Machine-learning estimates, not calculations

[surrogate r2SCAN+rVV10] Cu(111) on B-ended YB2(0001) (aluminium diboride structure) (remark: this method has passed no lab check, and failed one on pairs that react): reversible work per unit area to separate the interface into two free surfaces = 4.51 J m⁻²
[surrogate r2SCAN+rVV10] Cu2ZnSnSe4(100) (I-4) grown on PbTiO3(110) (Pm-3m): work per unit area to separate the interface into two free surfaces = 0.61 J m⁻²
[surrogate r2SCAN+rVV10] Cu3Al(001) (Pmmn) grown on ZrN(100) (Fm-3m): work per unit area to separate the interface into two free surfaces = 2.11 J m⁻²
[surrogate r2SCAN+rVV10] I4/mmm TiAl3(112) on Cmcm YGe(001): work per unit area to separate the interface into two free surfaces = 1.94 J m⁻²
[surrogate r2SCAN+rVV10] HfB12(100) (Fm-3m) grown on PdCu3(100) (Pm-3m): work per unit area to separate the interface into two free surfaces = 3.96 J m⁻²
[surrogate r2SCAN+rVV10] Pd4Se(100) (P-421c) grown on BaZnO2(0001) (P3121) (remark: this method failed a lab check: work of separation): work per unit area to separate the interface into two free surfaces = 1.41 J m⁻²
[surrogate r2SCAN+rVV10] ScSi(001) (Cmcm) grown on PrPt2(111) (Fd-3m): work per unit area to separate the interface into two free surfaces = 2.83 J m⁻²
[surrogate r2SCAN+rVV10] ScF3(110) (Pm-3m) grown on Ag2SeO4(011) (Fddd): work per unit area to separate the interface into two free surfaces = 0.87 J m⁻²
[surrogate r2SCAN+rVV10] GaGeTe(0001) (R-3m) grown on BaTe(100) (Fm-3m): work per unit area to separate the interface into two free surfaces = 0.28 J m⁻²
[surrogate r2SCAN+rVV10] Zn2SnO4(010) (Imma) [spinel (110)] grown on Al2O3(100) (C2/m): work per unit area to separate the interface into two free surfaces = 1.4 J m⁻²
[surrogate r2SCAN+rVV10] LaOS(111) (Cmce) grown on TlAgTe(100) (Pnma): work per unit area to separate the interface into two free surfaces = 0.62 J m⁻²
[surrogate r2SCAN+rVV10] Zr5Te4(110) (I4/m) grown on BiOBr(001) (P4/nmm) (remark: this method failed a lab check: work of separation): work per unit area to separate the interface into two free surfaces = 0.58 J m⁻²
[surrogate r2SCAN+rVV10] HgCdTe2(001) (P-4m2) [zincblende (100)] grown on AuBr(001) (P42/ncm): work per unit area to separate the interface into two free surfaces = 0.19 J m⁻²
[surrogate r2SCAN+rVV10] BaSe(100) (Fm-3m) grown on Li2Te(110) (Fm-3m): work per unit area to separate the interface into two free surfaces = 0.39 J m⁻²
[surrogate r2SCAN+rVV10] Si3N4(10-10) (P63/m) grown on AgI(110) (F-43m): work per unit area to separate the interface into two free surfaces = 0.67 J m⁻²
[surrogate r2SCAN+rVV10] Mo5Si3(101) (I4/mcm) grown on ErMg(111) (Pm-3m): work per unit area to separate the interface into two free surfaces = 3.36 J m⁻²